# ML estimates for possibly hypothetical materials (not calculations)

Task: estimate the ML-DFT-HSE06 result for Rb4TeSe (P2_1/m).
Answer: estimated minimum direct band gap with spin-orbit coupling 2.33 eV

Task: estimate the ML-DFT-HSE06 result for molybdenum difluoride dioxide (MoO2F2) (Cc).
Answer: estimated minimum direct band gap with spin-orbit coupling 4.40 eV

Q: What does ML-GW (G0W0 from r2SCAN) give for AgAlSeTe (Cc)?
A: The estimated minimum direct band gap with spin-orbit coupling is 2.27 eV.

Q: What does ML-r2SCAN+rVV10 give for Sn13F9IN2O6 (P-1)?
A: The estimated minimum direct band gap with spin-orbit coupling is 2.14 eV.

Task: estimate the ML-DFT-HSE06 result for Pb3AlSbO7 (I4mm).
Answer: estimated minimum direct band gap with spin-orbit coupling 2.68 eV

Task: estimate the ML-DFT-r2SCAN result for Mg6Bi2AsN (Fm-3m).
Answer: estimated minimum direct band gap with spin-orbit coupling 0.41 eV

Q: What does ML-DFT-HSE06 give for Y3Ag3HfTe8 (R-3m)?
A: The estimated minimum direct band gap with spin-orbit coupling is 0.95 eV.

Task: estimate the ML-DFT-HSE06 result for HgZnSe2 (P3m1).
Answer: estimated minimum direct band gap with spin-orbit coupling 0.69 eV

Task: estimate the ML-GW (G0W0 from r2SCAN) result for NiTl2F8 (P2_1/c).
Answer: estimated minimum direct band gap with spin-orbit coupling 3.04 eV

Q: What does ML-DFT-r2SCAN give for Cs2MgSnO4 (I-4)?
A: The estimated minimum direct band gap with spin-orbit coupling is 3.47 eV.

Task: estimate the ML-DFT-HSE06 result for NpOF3 (P2_12_12_1).
Answer: estimated minimum direct band gap with spin-orbit coupling 3.31 eV

Task: estimate the ML-r2SCAN+rVV10 result for Cs4H2BrCl (P2/m).
Answer: estimated minimum direct band gap with spin-orbit coupling 3.41 eV

Q: What does ML-DFT-r2SCAN give for Ca2SrTeO6 (C2/m)?
A: The estimated minimum direct band gap with spin-orbit coupling is 4.20 eV.

Task: estimate the ML-GW (G0W0 from r2SCAN) result for Pb6TiO8 (P63mc).
Answer: estimated minimum direct band gap with spin-orbit coupling 3.49 eV

Q: What does ML-DFT-HSE06 give for RaSrZrSnO6 (F-43m)?
A: The estimated minimum direct band gap with spin-orbit coupling is 5.69 eV.

Task: estimate the ML-GW (G0W0 from r2SCAN) result for Ca2Bi2O5 (P3_2).
Answer: estimated minimum direct band gap with spin-orbit coupling 3.95 eV

Task: estimate the ML-r2SCAN+rVV10 result for K4Sr2Mg3TiCl18 (R-3).
Answer: estimated minimum direct band gap with spin-orbit coupling 2.24 eV

Task: estimate the ML-DFT-HSE06 result for Na2PtI2Cl4 (I4/mmm).
Answer: estimated minimum direct band gap with spin-orbit coupling 1.80 eV

Task: estimate the ML-DFT-HSE06 result for La3LiSnSe7 (P6_3).
Answer: estimated minimum direct band gap with spin-orbit coupling 2.44 eV

Q: What does ML-DFT-HSE06 give for AlHfSbO6 (P42nm)?
A: The estimated minimum direct band gap with spin-orbit coupling is 4.69 eV.

Q: What does ML-DFT-HSE06 give for Gd2CrO6 (Aea2)?
A: The estimated minimum direct band gap with spin-orbit coupling is 3.27 eV.

Task: estimate the ML-DFT-HSE06 result for BiMnIn2S6 (P21/m).
Answer: estimated minimum direct band gap with spin-orbit coupling 1.53 eV

Q: What does ML-r2SCAN+rVV10 give for Tl2PtBr2Cl2 (Cmmm)?
A: The estimated minimum direct band gap with spin-orbit coupling is 1.43 eV.

Task: estimate the ML-DFT-r2SCAN result for Lu6MoO12 (R-3).
Answer: estimated minimum direct band gap with spin-orbit coupling 2.27 eV

Task: estimate the ML-DFT-r2SCAN result for Cs2SbBr5 (I4mm).
Answer: estimated minimum direct band gap with spin-orbit coupling 3.08 eV

Task: estimate the ML-DFT-HSE06 result for MgSb2 (C2/c).
Answer: estimated minimum direct band gap with spin-orbit coupling 0.74 eV

Q: What does ML-r2SCAN+rVV10 give for RbScI4 (C2/c)?
A: The estimated minimum direct band gap with spin-orbit coupling is 2.39 eV.

Q: What does ML-DFT-r2SCAN give for Al6Cu6TeSe2S9 (P-42_1m)?
A: The estimated minimum direct band gap with spin-orbit coupling is 1.55 eV.

Q: What does ML-DFT-HSE06 give for magnesium tungsten oxide (MgWO4) (C2/c)?
A: The estimated minimum direct band gap with spin-orbit coupling is 5.22 eV.

Q: What does ML-DFT-r2SCAN give for TlGaSe3 (Cc)?
A: The estimated minimum direct band gap with spin-orbit coupling is 1.28 eV.

Q: What does ML-DFT-r2SCAN give for PbCu3Ni4V16O48 (I-4m2)?
A: The estimated minimum direct band gap with spin-orbit coupling is 0.64 eV.

Q: What does ML-DFT-HSE06 give for Ba2NbWN5 (Cmc2_1)?
A: The estimated minimum direct band gap with spin-orbit coupling is 2.89 eV.